Estimated by a model fitted to DFT

Task: estimate the surrogate HSE06 result for zinc at a gallium site paired with a N_i interstitial in β-Ga2O3.
Answer: fixed-charge binding energy for Zn_Ga(-1) + N_i(+1) → Zn_Ga–N_i(0) 0.77 eV

Task: estimate the estimated HSE06 result for Hf on the Zr site paired with a Fe_i interstitial in monoclinic ZrO2.
Answer: fixed-charge binding energy (q = -1) 0.09 eV

Task: estimate the ML-HSE06 result for the Sc-on-Si substitution immediately neighbouring interstitial Na in 4H-SiC.
Answer: association energy for Sc_Si(-1) + Na_i(+1) → Sc_Si–Na_i(0) 0.8 eV

Q: What does ML-predicted HSE06 give for the Sb_Sn-Si_Sn pair in rutile SnO2?
A: The pair binding energy (Sb_Sn(+1) + Si_Sn(0) → Sb_Sn–Si_Sn(+1)) is 0.11 eV.

Q: What does estimated HSE06 give for the Ta_Al-Zn_Al complex in α-Al2O3 in R-3c?
A: The pair binding energy (Ta_Al(-1) + Zn_Al(-1) → Ta_Al–Zn_Al(-2)) is -0.14 eV.

Q: What does ML-HSE06 give for I on Te's site next to interstitial Co in zinc-blende CdTe?
A: The binding energy (positive if they attract) (between neutral defects) is -0.1 eV.

Q: What does estimated HSE06 give for the F_O substitutional defect immediately neighbouring a single Na interstitial in zircon (ZrSiO4)?
A: The binding energy (positive if they attract) (F_O(-1) + Na_i(-1) → F_O–Na_i(-2)) is 0.4 eV.

Q: What does ML-estimated HSE06 give for a single Al atom replacing Hf adjacent to Ta on the Zr sublattice in HfZrO4 in Pc (an ordered alloy)?
A: The stabilization energy of the pair in Al_Hf(+1) + Ta_Zr(+1) → Al_Hf–Ta_Zr(+2) is 0.08 eV.